These calculated values have been blurred a little, so none is exact.

Within the approximate r²SCAN+rVV10 approximation, the work of separation for Tl (0001) deposited on N-terminated Ta2N (−12−11) (ε-Fe2N type) takes the value about 1.4 J/m².
Note on Ru (0001) deposited on LaAlO3 (10−10) (rhombohedral perovskite type) (remark: this method failed a lab check: a work of adhesion's change between two substrates): work of separation with approximate r²SCAN+rVV10 is about 1.06 J/m².
The predicted work of separation for Ni2B (101) (I4/mcm) with a Be (0001) (P63/mmc) overlayer, using approximate r²SCAN+rVV10, is about 4.2 J/m².
We consider NiAl(110) on HfO2(001) (baddeleyite structure) (remark: this method failed a lab check: a work of adhesion's change between two substrates), for which the approximate r²SCAN+rVV10 work of separation is about 1.4 J/m².
For Al2O3 (100) (C2/m) with a Ge (100) (Fd-3m) overlayer, approximate r²SCAN+rVV10 gives the work of separation as 0.24 J/m².
Note that the approximate r²SCAN+rVV10 work of separation for Ta (110) (Im-3m) with a Mo2C (010) (Pbcn) overlayer is about 5.16 J/m².
The table lists the approximate r²SCAN+rVV10 work of separation for La2TiO5 (001) (Pnma) with a ScPdSb (110) (F-43m) overlayer as about 1.87 J/m².
Here the work of separation for Bi2MgO6 (110) (P42/mnm) with a PdTe (10-10) (P63/mmc) overlayer (remark: this method failed a lab check: work of separation) is given by approximate r²SCAN+rVV10 as 1.0 J/m².
Based on approximate r²SCAN+rVV10, the work of separation for TiPtGe (100) (F-43m) with an OsP2 (101) (Pnnm) overlayer is estimated at about 2.62 J/m².
Note on F-43m SiC(110) on I4/mmm CaO2(001): work of separation with approximate r²SCAN+rVV10 is about 1.7 J/m².
In this work, the work of separation for Ba(110) on V-ended VB2(0001) (aluminium diboride structure) at the approximate r²SCAN+rVV10 level is about 2.08 J/m².
The value we adopt for the approximate r²SCAN+rVV10 work of separation of Ca2SnO4 (010) (Pbam) with an Y5Si3 (10-10) (P63/mcm) overlayer (remark: this method failed a lab check: work of separation) is 3.9 J/m².
Within approximate r²SCAN+rVV10, the work of separation for CaPtO3 (010) (Cmcm) with a Mg2NF (001) (I41/amd) overlayer comes to 1.4 J/m².
The predicted work of separation for Ama2 Sr2GeSe4(100) on F-43m ScPtSb(110), using approximate r²SCAN+rVV10, is about 0.9 J/m².
